Surrogate-model predictions

Calculations on a film of NiSi (001) on MgSiN$_2$ (100) with estimated r2SCAN+rVV10 (remark: this method failed a lab check: work of separation) yield a work of separation of 3.15 J/m².